Neural-network predictions for real and hypothetical materials.

When P6/mmm LaGa2(10-11) on P63mc AlN(10-10) is calculated with ML-r²SCAN+rVV10 with HSE06 band edges (remark: this method failed a lab check), the Schottky barrier Φn is 2.62 eV.